- Ra2Sc10MnTe6OsO14 (Cm): ML-HSE06 estimated band gap 1.23 eV